Estimates, from a fitted model

For each compound: ML-estimated formation enthalpy [eV/atom]; ML-estimated highest phonon frequency [wavenumbers]
cadmium nitride (Cd3N2) = 0.25 470
GaF2 = -2.61 600
BeZn3I6Cl2 = -0.92 542
Nb4In = -0.06 229
HfMn3 = -0.19 272
Fe2Bi2Br2O5 = -1.37 673
HfLa2MgO6 = -3.70 714
NNbO3Sr2 = -2.71 663
Pr2ZnO4 = -3.15 582
CsTiGaHg3O7 = -1.60 838
K8SiS6 = -1.37 492
BeB3F11 = -3.13 1285
Ba3Eu2Ho6O14 = -3.64 614
Li3I2 (space group R-3m) = -1.22 268
Cl6Cs2KNd = -2.48 268
Cl5I = -0.32 381
LiAlSn = -0.26 295
RuCO3 (space group R-3c) = -1.16 1425
NdCoS3 = -1.44 360
CdCl6Cs2Fe = -1.75 285
RbAlH4 (space group I41/a) = -0.29 1853
ZrAl1.4Ni0.6 = -0.69 403
Rb2Zn3S4O12 = -1.70 1099
europium(III) bromide (EuBr3) = -2.03 183